Properties predicted by machine learning for materials that may not exist (not calculations)

Formula; Symmetry; System; Functional; ΔE_f [eV]
Cu2Pt2O3; P21/m; neutral O vacancy, O-rich; ML-r²SCAN; 2.45
MgSnAsP; I212121; neutral As-site vacancy, As-rich; ML-r²SCAN; 2.26